Estimated by a model fitted to DFT

According to ML-predicted HSE06, a single B atom replacing Si directly beside Sb substituting for C in 4H-SiC (space group P63mc) has a fixed-charge binding energy for B_Si(0) + Sb_C(+1) → B_Si–Sb_C(+1) of 2.26 eV.
According to ML-predicted HSE06, a complex of the Hf interstitial and one N atom in an interstitial position at nearest-neighbour separation in polar orthorhombic HfO2 has a binding energy (positive if they attract) (Hf_i(-2) + N_i(-1) → Hf_i–N_i(-3)) of 0.48 eV.
According to ML-HSE06, the Ga_N-Si_N pair in β-Si3N4 (space group P63/m) (remark: shallow levels aren't counted) has a transition level above valence band (+3/+2) of 0.62 eV.
At the ML-HSE06 level, the Sr_Al–V_Al complex in the -4 charge state in θ-Al2O3 shows a migration enthalpy of 2.82 eV.
At the surrogate HSE06 level, a complex of a C atom at an interstitial site and interstitial Fe in wurtzite GaN shows a complex binding energy for total charge +1 of 1.2 eV.
At the ML-predicted HSE06 level, interstitially diffusing S in charge state -2 in Sc2O3 (bixbyite) shows a migration barrier of 1.86 eV.
At the surrogate HSE06 level, Sn replacing a Si atom paired with substitutional Zn on the Si sublattice in α-quartz SiO2 (space group P3221) shows a binding energy of the pair in charge state 0 of 0.56 eV.
According to ML-estimated HSE06, the nearest-neighbour pair of the Li-on-Si substitution and Sn on the Si sublattice in silicon (remark: shallow levels aren't counted) has a 0/-1 level below the conduction band minimum of 0.72 eV.